orthorhombic MoP2(010) on trigonal CdAs2O6(10-10), fit 2 | ML-r²SCAN+rVV10 with HSE06 band edges (remark: this method failed a lab check) | E_c − E_F at the interface 0.26 eV
P6/mmm YB2(11-20) on I4/mmm Pr2O2Te(103) | ML-r²SCAN+rVV10 with HSE06 band edges (remark: this method failed a lab check; 4f levels left out) | E_c − E_F at the interface 0.68 eV
orthorhombic RuB2(100) on tetragonal KAlF4(001) | ML-r²SCAN+rVV10 with HSE06 band edges (remark: this method failed a lab check) | E_c − E_F at the interface 5.58 eV
trigonal Co2AlSi2(01-11) on cubic ZnS(100) | ML-r²SCAN+rVV10 with HSE06 band edges (remark: this method failed a lab check) | E_c − E_F at the interface 1.70 eV
Pm-3m FeNi3(100) on Pmc21 AlGaN2(100) [wurtzite (11-20)] | ML-r²SCAN+rVV10 with HSE06 band edges (remark: this method failed a lab check) | E_c − E_F at the interface 2.03 eV
hexagonal Ru(0001) on rhombohedral AlF3(0001) | ML-r²SCAN+rVV10 with HSE06 band edges (remark: this method failed a lab check) | E_c − E_F at the interface 3.78 eV
monoclinic HfTe3(001) on tetragonal SnO2(101) | ML-r²SCAN+rVV10 with HSE06 band edges (remark: this method failed a lab check) | E_c − E_F at the interface 0.18 eV
P63/mmc AuSn(10-11) on F-43m InP(110) | ML-r²SCAN+rVV10 with HSE06 band edges (remark: this method failed a lab check) | E_c − E_F at the interface 0.48 eV
hexagonal ScB2(10-11) on trigonal CaMg2As2(0001) | ML-r²SCAN+rVV10 with HSE06 band edges (remark: this method failed a lab check) | E_c − E_F at the interface 0.65 eV
Fm-3m NdSe(100) on R-3m Bi2Se3(0001) | ML-r²SCAN+rVV10 with HSE06 band edges (remark: this method failed a lab check; 4f levels left out) | E_c − E_F at the interface -0.99 eV
Fm-3m Pb(100) on Fm-3m NaI(100) | ML-r²SCAN+rVV10 with HSE06 band edges (remark: this method failed a lab check) | E_c − E_F at the interface 2.00 eV
P63/mmc Hf(0001) on P63mc InN(10-10) | ML-r²SCAN+rVV10 with HSE06 band edges (remark: this method failed a lab check) | E_c − E_F at the interface -0.75 eV